A fitted model's guesses for real and hypothetical materials

Compound & Space group & Case & Theory & Remark & Result \\
\hline
BiP & R3m, #160 & - & ML-r²SCAN+rVV10, quasi-harmonic to first order & - & αV/3 at 300 K (r2SCAN) 10.2 ppm/°C \\
Cu(001)/matlockite-type LaOCl(001) & - & - & ML-r²SCAN+rVV10 & this method failed a lab check & interfacial work of separation 0.49 J m⁻² \\
a-GeSbS (atomic ratio Ge:Sb:S = 11:11:78) & - & - & ML-r²SCAN+D3 & a learned potential made the glass & estimated band gap Eg excluding band-tail states 2.00 eV \\
ScPd₃/β-Ga₂O₃(001) Schottky junction & - & - & ML-r²SCAN with HSE06 band edges & this method failed a lab check & n-SBH 0.11 eV \\
amorphous SiO₂/HfO₂ with a mixed-oxide dipole layer (50% Ge, 50% Zr) & - & - & ML-r2SCAN meta-GGA & a learned potential made the glass; this method failed a lab check; the HfO2 is largely crystalline & ΔVT -0.083 V \\
BiRhSe & P2₁3, #198 & Br-for-Se substitution (Br_Se) & ML-HSE06 hybrid DFT & further charges may be stable & acceptor ionization energy (0/-) 0.89 eV \\
Ca₂V₂Ge₂C & C2/m, #12 & - & ML-r2SCAN meta-GGA & - & shear modulus 53 GPa \\
a-W₁₇.₆Ba₁₁.₆Ge₂.₂O₆₈.₇ & - & - & ML-r2SCAN meta-GGA & a learned potential made the glass & low-frequency dielectric constant 10.4 \\